Surrogate-model predictions

With ML-estimated r2SCAN+rVV10, we obtain for a TiH$_{2}$(112)/cubic TaN(100) junction a work of separation per unit area of 2.52 J/m².
Calculations on a TiIr$_{3}$(100)/HfSiS(001) junction with ML-estimated r2SCAN+rVV10 yield a work of separation per unit area of 2.45 J/m².